Cs2MnPbI3Br3 (space group #11) by ML-r2SCAN+U+rVV10 => hole effective mass m$_h$* 1.4 mₑ
Na4La6OsI13 (space group C2/m) by ML-r2SCAN+rVV10 => hole effective mass m$_h$* 3.1 mₑ
Dy$_2$(SO$_3$)$_2$(SO$_4$)·2H$_2$O (space group C2/c) by ML-r²SCAN => hole effective mass m$_h$* 8 mₑ
RaCu(PO4)Cl (space group P212121) by ML-r²SCAN => hole effective mass m$_h$* 7 mₑ